These calculated values have been blurred a little, so none is exact

Calculations on Al on the Hf site next to a H interstitial in m-HfO2 with approximate HSE06 yield an energy of the +1/0 transition above the valence band top of 0.8 eV.

With approximate HSE06, we obtain for C on O's site next to Ga on Hf's site in Hf0.5Zr0.5O2 in hafnia's polar orthorhombic form, with Hf and Zr in alternate (001) planes (remark: the host may rearrange around C_O–Ga_Hf(+5); C_O–Ga_Hf(+5) may not be converged) an energy of the +5/+3 transition above the valence band top of 2.3 eV.